Machine-learning estimates, not calculations

Task: estimate the estimated r²SCAN+rVV10 result for Pm-3m HfIr3(100) covered by I4/mcm Mo2B(001).
Answer: work of separation 6.88 J/m²

Task: estimate the estimated r²SCAN+rVV10 result for Fm-3m KH(110) on R-3m CaCN2(11-20).
Answer: work of separation 0.87 J/m²

Task: estimate the estimated r²SCAN+rVV10 result for I4/mmm VNi3(101) covered by P63/mmc Tl(10-10).
Answer: work of separation 2.58 J/m²

Task: estimate the estimated r²SCAN+rVV10 result for Cmcm CrB(111) covered by P-6m2 LiPd(0001).
Answer: work of separation 2.94 J/m²

Task: estimate the estimated r²SCAN+rVV10 result for P63/mmc NiSb(10-11) on R-3m KErTe2(11-20) (remark: this method failed a lab check: work of separation).
Answer: work of separation 1.11 J/m²

Task: estimate the estimated r²SCAN+rVV10 result for R-3m GaGeTe(0001) covered by P21/c Co2Al9(101) (remark: this method failed a lab check: work of separation).
Answer: work of separation 0.65 J/m²

Q: What does estimated r²SCAN+rVV10 give for P-3m1 TiTe2(0001) on Pm-3m LaPd3(110)?
A: The work of separation is 1.48 J/m².

Task: estimate the estimated r²SCAN+rVV10 result for Im-3m Nb(110) on P-3m1 Mg3Sb2(0001) (remark: this method failed a lab check: work of separation).
Answer: work of separation 2.19 J/m²

Task: estimate the estimated r²SCAN+rVV10 result for P2/c ScTaO4(110) covered by P2/c MgWO4(110).
Answer: work of separation 1.72 J/m²

Task: estimate the estimated r²SCAN+rVV10 result for F-43m ZnTe(100) covered by Fm-3m TbAs(100) (remark: this method failed a lab check: work of separation).
Answer: work of separation 0.86 J/m²

Task: estimate the estimated r²SCAN+rVV10 result for V(110)/FeSi-type CoSi(110) (remark: this method has passed no lab check, and failed one on pairs that react).
Answer: work of separation 4.43 J/m²

Q: What does estimated r²SCAN+rVV10 give for R-3c LaAlO3(10-14) covered by Pnnm NiSb2(010) (remark: this method failed a lab check: work of separation)?
A: The work of separation is 0.86 J/m².

Q: What does estimated r²SCAN+rVV10 give for P-3m1 Li2CeP2(0001) covered by P6/mmm YSi2(10-11) (remark: this method failed a lab check: work of separation)?
A: The work of separation is 0.73 J/m².

Q: What does estimated r²SCAN+rVV10 give for I4/mmm WSi2(001) covered by Im-3m W(111)?
A: The work of separation is 4.76 J/m².

Q: What does estimated r²SCAN+rVV10 give for R-3m Ba3V2O8(01-15) covered by P4/mbm V3B2(100) (remark: this method failed a lab check: work of separation)?
A: The work of separation is 2.16 J/m².

Q: What does estimated r²SCAN+rVV10 give for Fd-3m LiZn(110) on P63/m Ti3Se4(10-10)?
A: The work of separation is 1.21 J/m².

Task: estimate the estimated r²SCAN+rVV10 result for Pm-3m LuMg(100) covered by C2/m NbAs2(20-1).
Answer: work of separation 3.43 J/m²

Q: What does estimated r²SCAN+rVV10 give for P-62m CaAgAs(10-10) covered by Fm-3m KI(100)?
A: The work of separation is 0.52 J/m².

Task: estimate the estimated r²SCAN+rVV10 result for La(001) on TiO2(001) (brookite structure) (remark: this method failed a lab check: a work of adhesion's change between two substrates).
Answer: work of separation 2.07 J/m²

Task: estimate the estimated r²SCAN+rVV10 result for P63mc KSnAs(10-10) covered by P-3m1 TiSe2(0001) (remark: this method failed a lab check: work of separation).
Answer: work of separation 0.61 J/m²

Task: estimate the estimated r²SCAN+rVV10 result for Fm-3m Fe3Al(110) covered by P63/mmc Ru2B3(10-10).
Answer: work of separation 4.78 J/m²

Q: What does estimated r²SCAN+rVV10 give for P6222 TaGe2(0001) on Pa-3 CuS2(100)?
A: The work of separation is 1.68 J/m².

Task: estimate the estimated r²SCAN+rVV10 result for I4/mmm Pa(110) covered by I41/amd YSi2(001).
Answer: work of separation 3.03 J/m²

Q: What does estimated r²SCAN+rVV10 give for 4H SiC(11-20) covered by Pm-3m PdCu3(110) (remark: this method failed a lab check: work of separation)?
A: The work of separation is 2.81 J/m².

Q: What does estimated r²SCAN+rVV10 give for P42/mnm RuO2(100) on R-3m Sb(0001)?
A: The work of separation is 0.62 J/m².

Task: estimate the estimated r²SCAN+rVV10 result for Im-3m Mo(100) covered by I4/mcm Pt3Ge(112).
Answer: work of separation 4.66 J/m²

Task: estimate the estimated r²SCAN+rVV10 result for P63/mmc WS2(0001) covered by Pm-3m TmIn3(100) (remark: this method failed a lab check: work of separation).
Answer: work of separation 0.84 J/m²

Task: estimate the estimated r²SCAN+rVV10 result for Cmcm ZrGe2(010) covered by Fd-3m LaRh2(100).
Answer: work of separation 3.63 J/m²

Task: estimate the estimated r²SCAN+rVV10 result for P-3m1 Ge2Sb2Te5(0001) covered by P-6m2 TaN(10-11) (remark: this method failed a lab check: work of separation).
Answer: work of separation 2.18 J/m²

Q: What does estimated r²SCAN+rVV10 give for I41/a SrZnF4(001) covered by P4/mmm FeNi(001) (remark: this method failed a lab check: work of separation)?
A: The work of separation is 1.17 J/m².

Q: What does estimated r²SCAN+rVV10 give for Immm V3B4(110) on Ccce AuSn4(010)?
A: The work of separation is 1.95 J/m².

Task: estimate the estimated r²SCAN+rVV10 result for Im-3m Li(100) covered by I4/mmm La2BiO2(103).
Answer: work of separation 1.05 J/m²